Neural-network predictions (not simulated directly).

ML-DFT-r2SCAN predicts that monoclinic Y$_4$La$_3$S$_8$ (yttrium lanthanum sulfide) (space group C2/m) has a longitudinal acoustic velocity of 5.5 km s⁻¹.
ML-DFT-r2SCAN predicts that NbCo4Rh (space group F-43m) has a longitudinal acoustic velocity of 5.9 km s⁻¹.
ML-DFT-r2SCAN predicts that rhombohedral MnAgSnIrAuSe$_5$ (space group R$\bar{3}$m) has a longitudinal acoustic velocity of 3.4 km s⁻¹.
ML-DFT-r2SCAN predicts that tetragonal intermetallic SrTiAgGa$_2$ (space group I$\bar{4}$m2) has a longitudinal acoustic velocity of 4.3 km s⁻¹.
ML-DFT-r2SCAN predicts that tetragonal Ca$_2$InTc$_2$Ge$_3$Ir$_6$ (space group P$\bar{4}$m2) has a longitudinal acoustic velocity of 4.6 km s⁻¹.
ML-DFT-r2SCAN predicts that Ni3MoB4 (space group Pm) has a longitudinal acoustic velocity of 7.8 km s⁻¹.
ML-r2SCAN+rVV10 gives C13H22B2N2Ca (space group P-1) a longitudinal acoustic velocity of 3.9 km s⁻¹.
ML-DFT-r2SCAN gives Bi6TeSe3 (space group P21/m) a longitudinal acoustic velocity of 2.3 km s⁻¹.